Neural-network predictions (not simulated directly)

Crystal	Symmetry	Case	Functional	Result
La3ZnN	P-6	-	ML-r²SCAN	electron-phonon resistivity at 300 K 171 μΩ cm
B16SbAs8P7	I-4	at 300 K	ML-r²SCAN	kL (no isotope scattering) 158 W m⁻¹ K⁻¹
YFeSe₃	Pm	-	ML-r²SCAN	directionally averaged lattice thermal conductivity κl at 300 K for a monoisotopic composition (Peierls–Boltzmann equation, r2SCAN) 1.4 W m⁻¹ K⁻¹
BaYTe4	C2/m	-	ML-r²SCAN+rVV10	intraband plasma frequency 3.9 eV